Machine-learning estimates, not calculations

compound & theory & remark & result \\
\hline
Pnma LaCrO3(001) on Pnma NaMgF3(001) & surrogate r2SCAN+rVV10 & - & work of interfacial separation 2.1 J m-2 \\
P42/nmc Nb4O5(201) on R-3m RbLuO2(0001) & surrogate r2SCAN+rVV10 & this method failed a lab check: work of separation & work of interfacial separation 0.35 J m-2 \\
C2/c Nb$_{2}$O$_{5}$(100)/P$\bar{3}$m1 SrMg$_{2}$Bi$_{2}$(0001) interface & surrogate r2SCAN+rVV10 & - & work of interfacial separation 0.86 J m-2 \\
interface between Al(111) and Ti-terminated CaTiO$_{3}$(010) & surrogate r2SCAN+rVV10 & this method failed a lab check: a work of adhesion's change between two substrates & work of separation (WoS) 1.46 J m-2 \\
P$\bar{4}$2$_{1}$c Pd$_{4}$S(110)/P4$_{2}$/mnm MoO$_{2}$(101) interface & surrogate r2SCAN+rVV10 & - & work of interfacial separation 2.14 J m-2 \\
Fm$\bar{3}$m Co$_{2}$FeSi(111)/Pm$\bar{3}$m LaMg(110) interface & surrogate r2SCAN+rVV10 & - & work of interfacial separation 3.26 J m-2 \\
Pna21 ZnCl2(100) on Imm2 SrSi6N8(110) & surrogate r2SCAN+rVV10 & - & work of interfacial separation 1.78 J m-2 \\
P$\bar{3}$m1 Sc$_{2}$C(10$\bar{1}$0)/P$\bar{6}$2m Pt$_{2}$Ge(10$\bar{1}$0) interface & surrogate r2SCAN+rVV10 & - & work of interfacial separation 3.73 J m-2 \\